Estimated by a model fitted to DFT

CrSi$_2$(10$\bar{1}$0) (P6$_2$22)/HgCdTe$_2$(001) (P$\bar{4}$m2) [zincblende (100)]; estimated r²SCAN+rVV10; work of separation per unit area 1.38 J m⁻²
YCu$_5$(10$\bar{1}$0) (P6/mmm)/GaAs(100) (F$\bar{4}$3m); estimated r²SCAN+rVV10 (remark: this method failed a lab check: work of separation); work of separation per unit area 2.25 J m⁻²
Ti$_5$Te$_4$(110) (I4/m)/YGa$_2$(0001) (P6/mmm); estimated r²SCAN+rVV10; work of separation per unit area 1.58 J m⁻²
RbAlF$_4$(001) (P4/mbm)/BiGaO$_3$(100) (Pcca); estimated r²SCAN+rVV10; work of separation per unit area 0.36 J m⁻²